Q: What does ML-r²SCAN give for Eu/Mg site exchange in monoclinic EuMgO4La (P21/c) (charge: 0)?
A: The energy required to interchange two atoms on nearby lattice sites is 1.71 eV.

Task: estimate the ML-HSE06 result for B16H10AgF6N4O2Sb (P-1).
Answer: predicted energy band gap 3.54 eV

Task: estimate the ML-HSE06 result for monoclinic strontium magnesium tungstate (Pc).
Answer: ε_inf 3.84

Q: What does ML-r2SCAN+rVV10 give for a-Sc10C78H12 (at.%, ρ = 1.916 g/cm³) (remark: a learned potential made the glass)?
A: The ΔEf is 0.18 eV/atom.